Values estimated by a neural network

| compound | symmetry | system | functional | remark | transition level below conduction band (+1/0) [eV] |
|---|---|---|---|---|---|
| GaMg₂N₄Sb | Pmn2₁, #31 | interstitial H atom | ML-HSE06 | further charges may be stable | 0.03 |
| Ge₃O₈Pb | Immm, #71 | Ge antisite on the Pb site | ML-DD-RSH-CAM | further charges may be stable | 2.11 |
| BaAgScSe₃ (barium silver scandium selenide) | P2₁/m, #11 | Co dopant on a Sc site | ML-HSE06 | further charges may be stable | 1.63 |
| K2AgSb | Cmcm | Ba on K's site | ML-r2SCAN+rVV10 with HSE06 band edges | further charges may be stable | 0.04 |